Estimates, from a fitted model

For each compound: ML-estimated band gap [electron-volts]; ML-estimated thermal conductivity [W/(m K)]; ML-estimated atomic volume [Å³]
Ca<sub>2</sub>Ga<sub>2</sub>Pb<sub>2</sub>O<sub>9</sub> (calcium gallium lead oxide): 2.69, 3.49, 13.24
K<sub>2</sub>Ca<sub>3</sub>Ge<sub>2</sub>Se<sub>8</sub>: 2.46, 0.98, 28.4
Nd<sub>1.7</sub>Sm<sub>0.3</sub>NiPdO<sub>6</sub>: 1.50, 2.57, 12.06
KZnAsO<sub>4</sub>: 4.90, 2.24, 15.78
Pb<sub>0.36</sub>Ba<sub>0.001</sub>C<sub>1.639</sub>O<sub>3</sub>: 4.08, 1.82, 12.48
CrFe<sub>2</sub>MoO<sub>6</sub> (chromium iron molybdenum oxide): 0.98, 3.41, 10.76
Sr<sub>3</sub>Si(SbTe<sub>4</sub>)<sub>2</sub>: 0.61, 0.429, 33.5
KAlSe2 [R-3m]: 3.44, 1.61, 28.7
TlAs<sub>0.9</sub>I<sub>0.1</sub>Se<sub>2</sub>: 1.35, 0.452, 28.0
Rb<sub>2</sub>PtBr<sub>6</sub> (rubidium platinum bromide): 1.81, 0.65, 31.6
Na2Se0.8S0.2: 2.13, 3.51, 25.4
B<sub>6</sub>P<sub>0.85</sub>As<sub>0.15</sub>: 3.33, 57, 8.88
KMgSbO3: 3.77, 1.99, 16.79
BiBr<sub>0.85</sub>Cl<sub>0.15</sub>O: 2.75, 0.88, 20.4
CdCuS<sub>2</sub> (cadmium copper sulfide) [I-42d, #122]: 1.36, 4.64, 20.8
Hg<sub>0.9</sub>Mn<sub>0.1</sub>S (mercury manganese sulfide): 1.57, 0.76, 23.9
AgSc(TeO<sub>3</sub>)<sub>2</sub>: 3.55, 1.16, 14.91
Li<sub>0.25</sub>Na<sub>0.75</sub>MgAs (lithium sodium magnesium arsenide): 1.28, 2.95, 22.4
Cs2SmNi3Se6: 0.57, 0.84, 26.3
TaAg<sub>3</sub>S<sub>4</sub> (tantalum silver sulfide): 2.61, 0.99, 25.0
InP<sub>0.98</sub>Bi<sub>0.02</sub>: 1.25, 24.9, 25.5
Cu0.92Ag0.08Te2Cl: 1.08, 1.12, 27.3
Rb<sub>3</sub>PdBr<sub>5</sub> (rubidium palladium bromide): 1.66, 0.75, 36.4
ZnGeSe<sub>2</sub>: 1.62, 4.25, 23.8